Neural-network predictions for materials that may not exist (not first-principles results).

Q: What does ML-r²SCAN with HSE06 band edges give for a Mg2Cu contact on GaP(100) (remark: this method failed a lab check)?
A: The electron barrier height is 1.1 eV.

Q: What does ML-DD-RSH-CAM give for a sodium vacancy in CdNa2S4Sn (Pmn21, orthorhombic) (remark: further charges may be stable)?
A: The charge-state transition level (0/+1) referenced to the VBM is 0.9 eV.